Estimates from a network trained on simulations for known or invented materials:

ML-DFT-r2SCAN run on TcZr23O48 (P1) finished: elastic shear modulus = 88 GPa
ML-DFT-r2SCAN run on Hf2Zr3Nb2As5 (Cm) finished: elastic shear modulus = 73 GPa
ML-DFT-r2SCAN run on Nb4NiP2 (P-3m1) finished: elastic shear modulus = 100 GPa
ML-DFT-r2SCAN run on HgCoFeO4 (Imma) finished: elastic shear modulus = 47.2 GPa
ML-DFT-r2SCAN run on BiIr4S8 (C2/m) finished: elastic shear modulus = 64 GPa
ML-DFT-r2SCAN run on RbNd2CuS4 (Cmcm) finished: elastic shear modulus = 29.3 GPa
ML-DFT-r2SCAN run on VFe11In4 (R-3m) finished: elastic shear modulus = 49 GPa
ML-DFT-r2SCAN run on YZrNbB6 (R3m) finished: elastic shear modulus = 222 GPa